According to ML-r²SCAN, Ra2Al7B (space group P-4m2) has a unscreened plasma energy of free electrons of 3.33 eV.
At the ML-r²SCAN level, Y4Sc2Ag2OsRu (space group Imma) shows a unscreened plasma energy of free electrons of 3.01 eV.
According to ML-r²SCAN, Y2Al3Ni5As8Au (space group P2/m) has a unscreened plasma energy of free electrons of 3.10 eV.
According to ML-r²SCAN, Ag2ScZr2S6 (space group P-31m) has a unscreened plasma energy of free electrons of 2.27 eV.
According to ML-r²SCAN, tetragonal Mg12Sc4Ag7Hg (space group P4/mmm, #123) has a unscreened plasma energy of free electrons of 4.32 eV.
At the ML-r²SCAN level, trigonal Ti3Au2B4 (space group P-3m1, #164) shows a unscreened plasma energy of free electrons of 3.33 eV.
According to ML-r²SCAN, hexagonal BaLa2Cu6 (space group P6/mmm, #191) has a unscreened plasma energy of free electrons of 4.28 eV.
At the ML-r²SCAN level, tetragonal Ca5Al2Bi (space group I4/mcm, #140) shows a unscreened plasma energy of free electrons of 1.93 eV.
According to ML-r2SCAN+rVV10, SrSnCuTe3 (space group Cmcm) has a unscreened plasma energy of free electrons of 2.23 eV.
At the ML-r²SCAN level, trigonal TiMgPt2Al2 (space group P-3m1, #164) shows a unscreened plasma energy of free electrons of 4.84 eV.
At the ML-r²SCAN level, rhombohedral Ce2NiRh3 (space group R-3m, #166) shows a unscreened plasma energy of free electrons of 2.80 eV.
At the ML-r²SCAN level, orthorhombic V2FeRh5 (space group Pbam, #55) shows a unscreened plasma energy of free electrons of 3.63 eV.
At the ML-r²SCAN level, orthorhombic Sc5FeAg2 (space group Pbam, #55) shows a unscreened plasma energy of free electrons of 2.17 eV.
According to ML-r²SCAN, BaZnInSn2 (space group I4mm) has a unscreened plasma energy of free electrons of 5.10 eV.
According to ML-r²SCAN, MgNi4Pb2 (space group I4/mcm) has a unscreened plasma energy of free electrons of 3.62 eV.
At the ML-r²SCAN level, triclinic Fe4Ni7Pd (space group P-1, #2) shows a unscreened plasma energy of free electrons of 5.73 eV.